Machine-learning estimates, not calculations

estimated r²SCAN+rVV10 run on tetragonal Ta2B (101)/cubic FeNi3 (100) finished: W_sep = 4.62 J/m²
estimated r²SCAN+rVV10 run on orthorhombic Ba5Sb4 (100)/cubic LiF (100) finished: W_sep = 0.25 J/m²
estimated r²SCAN+rVV10 run on P6/mmm ScB2(10-11) on Pa-3 RuTe2(110) (remark: this method failed a lab check: work of separation) finished: W_sep = 2.32 J/m²
estimated r²SCAN+rVV10 run on Ag(111) on ZrO2(110) (polar orthorhombic hafnia structure) (remark: this method failed a lab check: a work of adhesion's change between two substrates) finished: W_sep = 0.92 J/m²
estimated r²SCAN+rVV10 run on Fm-3m VH2(111) on Cmcm NbB(001) finished: W_sep = 3.06 J/m²
estimated r²SCAN+rVV10 run on orthorhombic Cu2SnTe3 (010)/cubic GaN (100) (remark: this method failed a lab check: work of separation) finished: W_sep = 2.03 J/m²
estimated r²SCAN+rVV10 run on hexagonal TiB2 (10-12)/cubic SrMg (110) finished: W_sep = 2.17 J/m²
estimated r²SCAN+rVV10 run on tetragonal NbAs (001)/tetragonal K2PdCl4 (001) (remark: this method failed a lab check: work of separation) finished: W_sep = 1.9 J/m²
estimated r²SCAN+rVV10 run on Fm-3m SrSe(100) on Cmcm SnSe(010) finished: W_sep = 0.55 J/m²
estimated r²SCAN+rVV10 run on tetragonal Nb3Si2 (100)/hexagonal NbGe2 (10-10) finished: W_sep = 3.73 J/m²
estimated r²SCAN+rVV10 run on cubic Ag2MoO4 (110)/cubic SiC2N4 (110) finished: W_sep = 0.87 J/m²
estimated r²SCAN+rVV10 run on cubic LaS (100)/tetragonal Sn (100) finished: W_sep = 1.52 J/m²